ML-r2SCAN+rVV10 gives I4/mcm Ir3Si(101) on C2/c Y2MoO6(100) an interface dipole of 0.70 eV.
ML-r2SCAN+rVV10 predicts that the MnBi(10-10)/LiAlGe(100) interface has an interface dipole of 0.39 eV.
ML-r2SCAN+rVV10 gives the Nb5Si3(100)/Y3TaO7(010) interface an interface dipole of 0.66 eV.
ML-r2SCAN+rVV10 predicts that the FePt(101)/CuGaS2(110) interface has an interface dipole of 0.05 eV.
ML-r2SCAN+rVV10 gives the Ta2N(11-2-1)/cubic GeTe(110) interface an interface dipole of -0.26 eV.
ML-r2SCAN+rVV10 predicts that the GdAlO3(110)/BaO2(001) interface has an interface dipole of 0.72 eV.
ML-r2SCAN+rVV10 predicts that R-3m Ba3V2O8(0001) on Fm-3m ZrO2(111) has an interface dipole of -0.89 eV.
ML-r2SCAN+rVV10 predicts that the ScPt(110)/BaSnO3(110) interface, coincidence cell 4 has an interface dipole of -0.76 eV.
ML-r2SCAN+rVV10 gives the Rb2HgO2(001)/RbIO3(11-20) interface an interface dipole of -1.13 eV.
ML-r2SCAN+rVV10 predicts that Fd-3m Si(110) on P63/mmc SrCuAs(11-20) has an interface dipole of 1.63 eV.
ML-r2SCAN+rVV10 predicts that the hexagonal MoTe2(0001)/TaON(100) interface has an interface dipole of -0.51 eV.
ML-r2SCAN+rVV10 gives P4/nmm PbClF(001) on Fd-3m C(110), fit 3 an interface dipole of 0.21 eV.
ML-r2SCAN+rVV10 gives the SrCN2(01-12)/LaYO3(110) interface an interface dipole of 0.35 eV.
ML-r2SCAN+rVV10 predicts that the Cu15Si4(100)/Mg2Si(110) interface has an interface dipole of 0.90 eV.
ML-r2SCAN+rVV10 gives R-3m NaLuS2(0001) on R-3 Zn2SiO4(21-31) an interface dipole of -3.03 eV.
ML-r2SCAN+rVV10 predicts that the Mg2GeO4(111)/AlGaN2(100) [wurtzite (11-20)] interface has an interface dipole of -0.64 eV.
ML-r2SCAN+rVV10 predicts that 6H SiC(0001)B on R-3m Bi2Te3(0001) has an interface dipole of 0.52 eV.
ML-r2SCAN+rVV10 predicts that F-43m CdSe(110) on Pnma CaSc2O4(001) has an interface dipole of 0.70 eV.
ML-r2SCAN+rVV10 gives I4/mmm Pt2Si(112) on P63/mmc InSe(0001) an interface dipole of 0.64 eV.
ML-r2SCAN+rVV10 gives the BaF2(110)/SrMg2Sb2(10-11) interface, coincidence cell 2 an interface dipole of -1.98 eV.
ML-r2SCAN+rVV10 predicts that the Ti5Al2C3(0001)/TbNiSb(110) interface has an interface dipole of 1.40 eV.
ML-r2SCAN+rVV10 predicts that the Ni3P(110)/BaNiF4(010) [Cmc21] interface has an interface dipole of 0.87 eV.
ML-r2SCAN+rVV10 predicts that the RbHgF3(110)/Ca4P2O(001) interface, coincidence cell 2 has an interface dipole of 1.48 eV.
ML-r2SCAN+rVV10 gives Fd-3m Ge(111) on I4/mmm Th2N2Te(103) an interface dipole of 1.42 eV.